Sr2Mn2GeO8 [P-3m1, trigonal], for T = 300 K
functional: ML-r²SCAN+U
lattice thermal conductivity in 100 nm grains: 5.2 W/(m K)

RbPrS2 [R-3m, rhombohedral], for T = 300 K
functional: ML-r²SCAN+rVV10
lattice thermal conductivity in 100 nm grains: 2.74 W/(m K)

Bi2MgS4 [Fd-3m, cubic], for T = 300 K
functional: ML-r2SCAN
lattice thermal conductivity in 100 nm grains: 1.52 W/(m K)

Ba2Nb2O7 [P21/c, monoclinic], for T = 300 K
functional: ML-r2SCAN
lattice thermal conductivity in 100 nm grains: 1.57 W/(m K)

Zn2GeSiP4 [I-4, tetragonal], for T = 300 K
functional: ML-r2SCAN
lattice thermal conductivity in 100 nm grains: 7.9 W/(m K)

Zn4CaTe5 [P2, monoclinic], for T = 300 K
functional: ML-r2SCAN
lattice thermal conductivity in 100 nm grains: 1.70 W/(m K)

Ca2TiMnAs6O15 [P-1], at 300 K
functional: ML-r²SCAN+U
lattice thermal conductivity in 100 nm grains: 1.38 W/(m K)

ZnPt3O7 [P4/n, tetragonal], for T = 300 K
functional: ML-r²SCAN+U
lattice thermal conductivity in 100 nm grains: 12.2 W/(m K)